{"formula": "Y₅Ag₃Sn₇", "sg": "#141", "case": "(001) face", "xc": "ML-r²SCAN", "adsorption energy E_ads of Cl at the r2SCAN level [eV]": -2.1}